CrYO4F (P21/c, No. 14); ML-r2SCAN+U and HSE06; static dielectric constant 9.5
SbSiN (P-1, No. 2); ML-r2SCAN, quasi-harmonic to first order; mean linear thermal expansion at 300 K by r2SCAN 10.8 10⁻⁶/K
La3ZnAlS7 (P63), Al vacancy, in the growth that favours it most; ML-r2SCAN with HSE06 band edges (remark: further charges may be stable); formation energy with Fermi level in mid gap 1.58 eV
Cu2HgGeS4 (I-42m), (100) surface; an ML model of the study of adsorption in HSE06 (starting from r2SCAN's structures); adsorption energy of O by HSE06 1.97 eV